Output of a DFT surrogate for materials that may not exist (not simulated directly).

CoSnPt2O6 [Cmmm, orthorhombic] by ML-r2SCAN+U and HSE06 => static dielectric constant 12.0
TiOs2Be [Fm-3m, cubic] by ML-r2SCAN => shear modulus 81 GPa
BaMn4Co2S8 [P2/c, monoclinic] by ML-HSEsol => static dielectric constant 16.0
Ge7Te8SeS7 [Imm2, orthorhombic], missing S atom by ML-r2SCAN+rVV10 with HSE06 band edges (remark: further charges may be stable) => transition level above valence band (0/-1) 1.06 eV
Ti13H2Pt3N5 [Cmcm], (130) surface by ML-r2SCAN => work function 3.91 eV
YAu–CdZnTe2(001) interface by ML-r2SCAN => interface energy -0.44 J/m²
ScTiCAs [P4/mmm, tetragonal] by ML-r2SCAN => estimated band gap 0.00 eV
(10-2)-oriented AgB2F12 surface [P-1, triclinic] by ML-r2SCAN+rVV10 => surface energy 0.17 J/m2
Ba0.5Ca0.5Hf0.25Sn0.75O3/SrSnO3, coherently strained to (001)-oriented LaScO3 by an ML model of a dielectric-dependent hybrid with spin–orbit coupling (remark: this method failed a lab check) => hole barrier from the first layer into the second 0.00 eV
magnesium dimolybdate [P-1, triclinic] by ML-r2SCANh => electronic permittivity 3.24
Zn6Ga2SiS9O [R-3, rhombohedral] by ML-r2SCAN => mean lattice thermal conductivity with one isotope of each element at 300 K by the Boltzmann equation in r2SCAN 4.3 W/(m K)
melt-quenched amorphous Ga21Ge21Se58 by ML-HSE06 (remark: a learned potential made the glass) => estimated gap without tail states 2.29 eV